Machine-learning estimates, not calculations

When Pnma Ir2Si(001)/P6/mmm YB2(10-11) is calculated with ML-r²SCAN+rVV10, the interfacial work of separation is 3.94 J/m^2.
When P-62m Pt2Ge(10-10)/P-6m2 MoP(10-10) is calculated with ML-r²SCAN+rVV10, the interfacial work of separation is 2.64 J/m^2.